Estimates, from a fitted model

For each compound: ML-estimated bulk modulus K [GPa]; ML-estimated T_m [kelvin]; ML-estimated thermal conductivity [W m⁻¹ K⁻¹]
B0.85Br0.15N = 59 1221 17.8
SrMg1.44Ga0.56 = 31.0 903 11.9
ClGaO = 31.6 1004 6.4
Ba2Ru2O7 = 95 1557 2.01
Ba3Mo0.96Re0.04NbO8.5 = 70 1716 1.17
BaDy2O7Y2 = 134 2454 1.71
Ge0.94Ga0.06Te = 36.5 816 1.56
orthorhombic Ir8Zr3 (Pnma) = 270 2608 31.0